Learned estimates of DFT results for possibly hypothetical materials (not calculations).

formula, space group, system, functional, remark, result
As3MgNi6P, P-6m2, -, ML-r²SCAN, -, plasma frequency 3.56 eV
amorphous GeTaAlOx (Ge:Ta:Al = 82:14:4), -, -, ML-r2SCAN+rVV10, a learned potential made the glass, E-modulus 52.0 GPa
BrCaO2, Pm, -, ML-r²SCAN, -, CBM effective mass 2.9 mₑ
Ba4HfO12Zr3, I4mm, "O diffusion via vacancies, ion charge: -2, path: the easiest", ML-r2SCAN on a learned potential's paths, -, migration barrier Em 0.76 eV